Surrogate-model predictions

ML-predicted DFT-r2SCAN run on aluminum oxide (Al2O3) in C2/m, diffusion of interstitial copper, θ-phase, charge state 0 finished: migration barrier = 0.1 eV
surrogate DFT-r2SCAN run on carbon (C) in Fd-3m, diffusion of interstitial rhenium, diamond-cubic, charge state +3 finished: migration barrier = 3.31 eV
ML-predicted DFT-r2SCAN run on nickel monosilicide (NiSi) in Pnma, diffusion of the Ga_Si-V_Si complex, orthorhombic finished: migration barrier = 1.69 eV
ML-predicted DFT-r2SCAN run on silicon carbide (SiC) in P63mc, diffusion of the Zn_Si-V_Si complex, 4H, charge state +2 finished: migration barrier = 4.41 eV
estimated DFT-r2SCAN run on Y2O3 in Ia-3, Ti migration by the vacancy mechanism, bixbyite, on Y's site, paired with a vacancy of Y, charge -4 finished: migration barrier = 2.54 eV
ML-DFT-r2SCAN run on silver (Ag) in Fm-3m, diffusion of the F_Ag-V_Ag complex, fcc finished: migration barrier = 0.48 eV
ML-predicted DFT-r2SCAN run on titanium carbide (TiC) in Fm-3m, diffusion of the Re_C-V_C complex, rock-salt finished: migration barrier = 4.69 eV
ML-predicted DFT-HSE06 run on tin monoxide (SnO) in P4/nmm, diffusion of interstitial titanium, tetragonal, charge state +1 finished: migration barrier = 1.08 eV